Machine-learning estimates for materials that may not exist (not simulated directly).

When the (201) surface of FeCoP6 (space group C2/m) is calculated with ML-r²SCAN, the electron work function is 5.16 eV. We ran ML-r²SCAN on a (331) slab of Mn6RuSn (space group Fm-3m) and found that its surface energy is 1.54 J/m². When the Pnna BiTaO4(010)/P63/mmc CuScO2(11-20) heterojunction is calculated with ML-r2SCAN+rVV10 with HSE06 band edges, the E_v(BiTaO4) - E_v(CuScO2) is -1.66 eV. When Ga(010) on VN(001) (rock salt structure) is calculated with ML-r2SCAN+rVV10 (remark: this method failed a lab check), the work of separation W_sep is 1.19 J/m². When the Fddd InOF(101)/Fm-3m Li2S(111) heterojunction, fit 2 is calculated with ML-r2SCAN+rVV10 with HSE06 band edges, the E_v(InOF) - E_v(Li2S) is -2.14 eV. When AgF22Rb4Ta3 (space group P-1) is calculated with ML-r2SCAN+rVV10, the shear modulus of elasticity is 8.4 GPa. When BaPTe3 (space group P21/c) is calculated with ML-r2SCAN+rVV10, the hole effective mass m_h* is 1.23 m₀. We ran ML-r2SCAN+rVV10 on Cmcm ScGe2(010) on C2/m NbP2(20-1) (remark: this method failed a lab check) and found that its work of separation W_sep is 2.35 J/m². When AgTcZr2 (space group P4/mmm) is calculated with ML-r2SCAN+rVV10, the shear modulus of elasticity is 50 GPa. We ran ML-r2SCAN+D3 on amorphous germanium-antimony-sulfur (23 at.% Ge, 15 at.% Sb and 62 at.% S) (remark: a learned potential made the glass) and found that its predicted E_g excluding tail states is 2.17 eV. We ran ML-r2SCAN, quasi-harmonic to first order on CrO3Si (space group P-31m) and found that its α_V/3 at 300 K (r2SCAN) is 4.5 ×10⁻⁶ K⁻¹. When the (103) surface of CsAuBrCl2 (space group I4/mmm) (from the bulk band edges) is calculated with ML-r2SCAN+rVV10, the ionization potential (IP) is 6.06 eV.